Estimates, from a fitted model

ML-estimated index n:
Sr2ZrTi2P2O13 1.9
NaTmF4 1.4
K2PdBr6 2.4
CsV2Mg5BrO10 (P-3, no. 147) 1.8
F3NbO 1.7
LiFe0.87Mn0.13PO4 1.7
ZrZnH6N2Cl6 1.7
CaH2NClO3 1.6
K0.6Cs0.4Al3Se8O21 1.8
PO4CrCl3 1.8
Rb2PdPb3I10 2.5
CdSiP1.96As0.04 (I-42d) 3.1
LaYSe3 2.9
Na2Sb4O11 1.9
Cs2NiF4 1.5
Rb2WO6H4 1.6
KGaTiO4 (Imma, no. 74) 1.9
Ca3Nd2Ge3O12 1.8
KLiH2CrO5 1.7
MgRuO3 2.7
Ba3SrTiI2O11 2.0
Cs0.9Rb0.1Cl 1.6
SrAl2Bi4Se10 3.6
SnNF 2.1
H8SBr2F4 (Pnma, no. 62) 1.5
Ca0.4Sr0.6MnO3 2.7
CuCr0.95Mg0.05O2 2.5
LiAlS2 2.1
TiSiO4 2.0
Ca3AgI6Br 2.0
KONa 1.7
La2Cu3S3O12 1.8